Surrogate-model predictions

1. α-Al₂O₃, defect pair of substitutional lanthanum on the aluminum site and substitutional silicon on the oxygen site: ML-estimated DFT-HSE06 binding energy Eb (> 0 is attractive) for La_Al× + Si_O× → (La_Al-Si_O)× 0.99 eV
2. HfO2 (Pca21), Cd on Hf's site next to Fe on Hf's site: ML-DFT-HSE06 binding energy Eb (> 0 is attractive) for Cd_Hf′ + Fe_Hf× → (Cd_Hf-Fe_Hf)′ 0.53 eV